Learned estimates of DFT results for possibly hypothetical materials (not first-principles results):

Formula & Space group & Method & Hole effective mass m$_p$* [m_0] \\
\hline
C$_{10}$H$_7$F$_3$O$_3$ & P$\bar{1}$ & ML-r²SCAN+rVV10 & 8.6 \\
C$_6$H$_4$Br$_2$N$_2$IrTe & Pmma & ML-r²SCAN+rVV10 & 1.86 \\
OH$_5$NTeZn & Pbca & ML-r²SCAN+rVV10 & 1.27 \\
Ni2ZrSnO6 & R3 & ML-r²SCAN+U & 6.4 \\
CsLu$_3$F$_{10}$ & Fm$\bar{3}$m & ML-DFT (r2SCAN) & 10.8 \\
RaRhTiO$_6$ & P312 & ML-DFT (r2SCAN) & 4.4 \\
CsSn$_2$(PO$_4$)$_3$ & P3 & ML-DFT (r2SCAN) & 12.3 \\
Ti3MnNb2Bi2O16 & P21/m & ML-r²SCAN+U & 3.5 \\
Li₃RbSb₂O₅ & Cm, monoclinic & ML-DFT (r2SCAN) & 2.96 \\
CsRbAl$_2$Si$_2$O$_8$ & P31c & ML-DFT (r2SCAN) & 5.5 \\
CuTaI$_6$ & R$\bar{3}$ & ML-DFT (r2SCAN) & 1.38 \\
CsK$_3$Hf$_2$Ag$_4$Te$_8$ & P3m1 & ML-r²SCAN+rVV10 & 0.48 \\